Approximate values from a learned model for known or invented materials.

We ran an ML model of the study of adsorption in HSE06 (starting from r2SCAN's structures) on the (10-10) facet of LaAg2Y3 (P6/mmm) and found that its HSE06 adsorption energy of Cl is -3.24 eV. When the (0001) facet of InSb3O6 (R-3) is calculated with ML-r2SCAN, the r2SCAN-calculated hydrogen adsorption energy ΔE_H is 0.56 eV.